Ba3Ga3Ge2SbO14 (space group P321) by ML-r²SCAN => normal-incidence reflectance below the band gap 0.09
AgKSe4 (space group P2_12_12_1, no. 19), F incorporated on the Se sublattice (FSe) by ML-DD-RSH-CAM (remark: further charges may be stable) => E_CBM - E(-1/0) 1.2 eV
Cu2N7Sr4 (space group P2_1/c, no. 14) by ML-r²SCAN => mean sound velocity vm 3.1 km s⁻¹
Cu4Ir2Ti3 (space group P6_3cm, no. 185) by ML-r²SCAN => C13 123 GPa
RhSn2Zr4 (space group I4/mcm, no. 140) by ML-r²SCAN => cohesive energy per atom 5.6 eV per atom
Co3Cu6Ni (space group R-3m, no. 166) by ML-r²SCAN => C44 53 GPa
FeMg6Te8V (space group Cmmm, no. 65) by ML-r²SCAN => paramagnetic Curie–Weiss temperature -200 K
Cs2F7Pa (space group C2/c, no. 15) by ML-r²SCAN shifted to the HSE06 gap => long-wavelength Δn 0.03